Surrogate-model predictions for known or invented materials

We ran ML-HSE06 + SOC on InGaSb (In fraction 0.9375)/In0.75Al0.25As0.125Sb0.875, coherently strained to (001)-oriented In0.8125Ga0.1875Sb (remark: this method failed a lab check) and found that its CBM of the second layer relative to the first layer is 0.1 eV. When InGaAs (In fraction 0.4375)/InAlAs (In fraction 0.5), coherently strained to (001)-oriented InAs0.875P0.125 is calculated with ML-HSE06 + SOC (remark: this method failed a lab check), the CBM of the second layer relative to the first layer is 0.5 eV. We ran ML-HSE06 + SOC on AlGaN (Al fraction 0.625)/In0.125Al0.8125Ga0.0625N, coherently strained to (0001)-oriented AlN (remark: this method failed a lab check) and found that its CBM of the second layer relative to the first layer is -0.3 eV. When ZnSTe (Te fraction 0.6875)/Al0.5625Ga0.4375As0.625P0.375, coherently strained to (110)-oriented InP is calculated with ML-HSE06 + SOC (remark: this method failed a lab check), the CBM of the second layer relative to the first layer is -0.2 eV. We ran ML-HSE06 + SOC on AlSb/GaPSb (Sb fraction 0.75), coherently strained to (001)-oriented Al0.125Ga0.875As (remark: this method failed a lab check) and found that its CBM of the second layer relative to the first layer is 0.3 eV. We ran ML-HSE06 + SOC on Si0.46875Ge0.53125/GaAs on Si0.5Ge0.5(110) (remark: this method failed a lab check) and found that its CBM of the second layer relative to the first layer is 0.1 eV. When Zn0.5625Mg0.4375S0.6875Se0.3125/HgMgS (Hg fraction 0.0625), coherently strained to (110)-oriented ZnSe is calculated with ML-HSE06 + SOC (remark: this method failed a lab check), the CBM of the second layer relative to the first layer is 0.0 eV. When SiGe (Ge fraction 0.875)/SiGe (Ge fraction 0.375), coherently strained to (001)-oriented Si0.5Ge0.5 is calculated with ML-HSE06 + SOC (remark: this method failed a lab check), the CBM of the second layer relative to the first layer is -0.3 eV.